Rough figures, taken from calculations and perturbed at random.

Using approximate HSE06 with spin–orbit coupling, we find that the conduction band offset ΔE$_c$ (positive if lower in the first layer) for Ge/Zn0.6875Mg0.3125S0.3125Se0.6875 on GaAs(110) (remark: this method failed a lab check: barrier for electrons) is about 0.0 eV.
We report the approximate HSE06 with spin–orbit coupling conduction band offset ΔE$_c$ (positive if lower in the first layer) for Zn0.3125Cd0.6875Te/MgSe0.25Te0.75 on CdTe(001) as 0.57 eV.
Property: conduction band offset ΔE$_c$ (positive if lower in the first layer); system: the junction between Zn$_{0.4375}$Cd$_{0.3125}$Mg$_{0.25}$S$_{0.125}$Te$_{0.875}$ and AlSb on a (110) GaSb substrate (remark: this method failed a lab check: barrier for electrons); approximate HSE06 with spin–orbit coupling value: about 0.07 eV.
Checked the approximate HSE06 with spin–orbit coupling conduction band offset ΔE$_c$ (positive if lower in the first layer) for the junction between Si$_{0.53125}$Ge$_{0.46875}$ and Si$_{0.96875}$Sn$_{0.03125}$ on a (001) Si substrate and got about -0.2 eV.
For AlAs0.125Sb0.875/In0.8125Ga0.1875As on InP(001), approximate HSE06 with spin–orbit coupling gives the conduction band offset ΔE$_c$ (positive if lower in the first layer) as about -1.06 eV.
Turning to β-Al1.25Ga0.75O3/β-Al1.5In0.25Ga0.25O3 on β-Al1.5In0.25Ga0.25O3(−201), the approximate dielectric-dependent hybrid with spin–orbit coupling conduction band offset ΔE$_c$ (positive if lower in the first layer) amounts to -0.31 eV.
Checked the approximate HSE06 with spin–orbit coupling conduction band offset ΔE$_c$ (positive if lower in the first layer) for the junction between Al$_{0.125}$Ga$_{0.875}$As$_{0.8125}$P$_{0.1875}$ and Al$_{0.9375}$Ga$_{0.0625}$As$_{0.9375}$P$_{0.0625}$ on a (001) Al$_{0.9375}$Ga$_{0.0625}$As substrate and got about 0.1 eV.
For the junction between In$_{0.9375}$Al$_{0.0625}$As$_{0.5625}$P$_{0.4375}$ and InP on a (001) InP substrate, the conduction band offset ΔE$_c$ (positive if lower in the first layer) at the approximate HSE06 with spin–orbit coupling level of theory is 0.19 eV.
System: Al0.375Ga0.625N/Al0.5Ga0.5N on AlN(0001); functional: approximate HSE06 with spin–orbit coupling; conduction band offset ΔE$_c$ (positive if lower in the first layer): about 0.34 eV.
The short answer is that the approximate HSE06 with spin–orbit coupling conduction band offset ΔE$_c$ (positive if lower in the first layer) for the junction between GaSb and AlAs$_{0.1875}$Sb$_{0.8125}$ on a (001) AlP$_{0.0625}$Sb$_{0.9375}$ substrate is 0.2 eV.
Method: approximate dielectric-dependent hybrid with spin–orbit coupling; property: conduction band offset ΔE$_c$ (positive if lower in the first layer); structure: the junction between SrGeO$_3$ and La$_{0.5}$Bi$_{0.5}$AlO$_3$ on a (001) SrGeO$_3$ substrate (remark: this method failed a lab check: barrier for electrons); value: 2.3 eV.
For the junction between In$_{0.6875}$Al$_{0.3125}$P and InAs$_{0.25}$P$_{0.75}$ on a (001) InP substrate, the conduction band offset ΔE$_c$ (positive if lower in the first layer) expected from approximate HSE06 with spin–orbit coupling is -0.53 eV.
Within approximate HSE06 with spin–orbit coupling, the conduction band offset ΔE$_c$ (positive if lower in the first layer) for In0.1875Al0.375Ga0.4375As/GaAs on GaAs(001) comes to -0.34 eV.
Turning to the junction between β-Al$_{1.5}$In$_{0.25}$Ga$_{0.25}$O$_3$ and β-AlIn$_{0.5}$Ga$_{0.5}$O$_3$ on a (010) β-Ga$_2$O$_3$ substrate, the approximate dielectric-dependent hybrid with spin–orbit coupling conduction band offset ΔE$_c$ (positive if lower in the first layer) amounts to -0.9 eV.
The approximate HSE06 with spin–orbit coupling result for the conduction band offset ΔE$_c$ (positive if lower in the first layer) of In0.125Al0.875P0.8125Sb0.1875/Ge on GaAs(110) (remark: this method failed a lab check: barrier for electrons) is 0.1 eV.
The approximate HSE06 with spin–orbit coupling value of the conduction band offset ΔE$_c$ (positive if lower in the first layer) for the junction between Cd$_{0.8125}$Mg$_{0.1875}$S$_{0.75}$Se$_{0.25}$ and Hg$_{0.6875}$Cd$_{0.3125}$S on a (001) InP substrate is about -0.97 eV.
Evaluating the conduction band offset ΔE$_c$ (positive if lower in the first layer) for the junction between ZnS$_{0.375}$Se$_{0.25}$Te$_{0.375}$ and Zn$_{0.6875}$Cd$_{0.3125}$S$_{0.625}$Se$_{0.375}$ on a (001) GaAs substrate with approximate HSE06 with spin–orbit coupling gives about -0.15 eV.
For the junction between In$_{0.0625}$Al$_{0.9375}$As and GaAs on a (001) GaAs substrate, the conduction band offset ΔE$_c$ (positive if lower in the first layer) expected from approximate HSE06 with spin–orbit coupling is about -0.17 eV.
